Estimates, from a fitted model

# ML-estimated band gap [eV]; ML-estimated atomic volume [Å³/atom]
KTaS4.5Se0.5: 1.99 24.3
Br4.87Cl0.13CsPb2: 3.64 33.8
K0.1Na0.9Br: 6.88 27.7
NaAsTe0.2Se1.8: 1.53 26.0
AgInS1.88Li0.12: 1.97 23.5
BrF23Ir6: 1.10 13.69
Sr0.05Eu0.95Lu2Se4: 1.74 26.3
Al0.7Ga0.3As0.56Sb0.44: 1.47 25.2
Ba3LaScTe6 (R-3c): 1.18 35.8
Ca2Ge3O8: 4.92 11.56
Bi1.99Sb0.01Se3: 0.30 28.4
CeIn2.8Ga0.2S6: 1.41 22.9
La2MgO5Zn: 4.76 12.96
O3TaTl: 2.57 14.30
O25Sb3Ta6V: 3.47 13.40
GdBi2Se4Cl: 0.92 26.8